Surrogate-model predictions

[ML-estimated r2SCAN] SnO2, interstitially diffusing Hf with charge +2, rutile: migration energy = 1.89 eV
[ML-predicted HSE06] polar orthorhombic HfO2, Nb_Hf-V_O pair: complex binding energy, Nb_Hf(-3) + v_O(-2) → Nb_Hf–v_O(-5) = 0.91 eV
[surrogate r2SCAN] BAs (space group F-43m), vacancy-assisted Ge on B sites (with V_B) in charge state 0, zinc-blende: activation energy for migration = 3.92 eV
[ML-HSE06] wurtzite GaN (space group P63mc), extra Be atom between lattice sites paired with F substituting for N at nearest-neighbour distance: defect-pair binding energy for F_N(0) + Be_i(+2) → F_N–Be_i(+2) = 0.7 eV
[estimated HSE06] zinc-blende ZnTe, F_i(+1): migration enthalpy = 1.23 eV
[ML-estimated HSE06] alpha-Al2O3 (space group R-3c), N_O-Nb_Al complex: binding energy of the -2 complex = -0.34 eV
[ML-HSE06] crystalline InGaZnO4, with Ga and Zn ordered in rows, Sr_Zn-Ti_Ga complex: E_B (neutral) = 0.11 eV
[estimated HSE06] 4H-SiC, substitutional Cl on the C site next to N at an interstitial site: binding energy associated with Cl_C(-1) + N_i(-1) → Cl_C–N_i(-2) = 1.05 eV
[surrogate HSE06] beta-Si3N4 (space group P63/m), Si on N's site next to interstitial Mn (remark: shallow levels aren't counted): (+4/+3) level measured from the valence band maximum = 0.03 eV
[ML-predicted HSE06] zircon, ZrSiO4, single Ga atom replacing Zr paired with Na at a site normally held by Zr at nearest-neighbour distance: binding energy (positive if they attract) (Fermi level at mid-gap) = -0.73 eV
[estimated HSE06] wurtzite AlN, C_Al-Zr_Al pair: binding energy of the +2 complex = 0.08 eV
[surrogate HSE06] 2H-MoS2 (space group P63/mmc), nearest-neighbor pair of a Ni atom at an interstitial site and an extra, interstitial Ni atom: binding energy (positive if they attract) (between neutral defects) = 0.15 eV
[surrogate HSE06] cubic BN, Mg in place of one B atom beside substitutional I on the N sublattice: stabilization energy of the pair in I_N(+2) + Mg_B(-1) → I_N–Mg_B(+1) = 2.1 eV
[estimated HSE06] rhombohedral LaAlO3, complex of indium at a lanthanum site and a manganese atom at an interstitial site (remark: shallow levels aren't counted): thermodynamic charge transition level (+2/+1) from the valence band = 2.75 eV
[ML-estimated HSE06] germanium, palladium on the germanium site next to a hydrogen interstitial (remark: shallow levels aren't counted): thermodynamic +1/0 level above the valence band = 0.08 eV
[estimated HSE06] wurtzite ZnO (space group P63mc), F on O's site next to Mn on Zn's site: binding energy with the Fermi level at the valence band's top = -0.75 eV
[ML-estimated r2SCAN] InGaAs2 (space group P-4m2), +1 state of interstitial W atoms, ordered zinc-blende: migration energy = 0.81 eV
[surrogate HSE06] monoclinic ZrO2, N_O-Ni_i complex (remark: shallow levels aren't counted): ε(+5/+4) − E_V = 1.15 eV
[ML-predicted HSE06] silicon, Sc-on-Si substitution as a nearest neighbour of the Cl_i defect: binding energy with pair and constituents neutral = 1.97 eV
[ML-predicted HSE06] β-Ga2O3 (space group C2/m), fluorine interstitial beside a N_O substitution: fixed-charge binding energy for N_O(+1) + F_i(-1) → N_O–F_i(0) = 1.11 eV
[ML-HSE06] cubic Y2O3 (space group Ia-3), nearest-neighbor pair of interstitial hydrogen and chlorine on the oxygen site (remark: shallow levels aren't counted): E_C − ε(-1/-2) = 0.09 eV
[ML-estimated HSE06] HfZrO4 (space group Pc), Mg-on-Zr substitution as a nearest neighbour of an extra Cr atom between lattice sites, an ordered alloy (remark: shallow levels aren't counted): transition level below conduction band (+2/+1) = 3.78 eV
[ML-r2SCAN] ZnS, Ge atom at an interstitial site carrying total charge +2, zinc-blende: migration barrier = 0.93 eV
[ML-estimated r2SCAN] Cu2O, interstitially diffusing Fe in charge state +1, cuprite: rate-limiting migration barrier = 0.51 eV